Estimates, from a fitted model

Columns: ML-estimated coefficient of linear thermal expansion [10⁻⁶/K]; ML-estimated melting point [kelvin]; ML-estimated Debye θ [kelvins]; ML-estimated highest phonon frequency [cm⁻¹]
Gd4Ti(SeS)4 | 13 1622 256 341
NiGa2Si2O8 | 6.4 1675 540 1066
Ti3SnO8 | 6.9 1871 692 824
PdBr1.94F0.06 | 22 614 133 302
Al1.98Fe0.02SiO5 | 7.2 1921 840 1091
LiAlS2 | 9 1498 420 466
Fe0.8Rh1.2 | 10 1744 391 244
Ge2O8Sc2Sr | 6.7 1843 446 855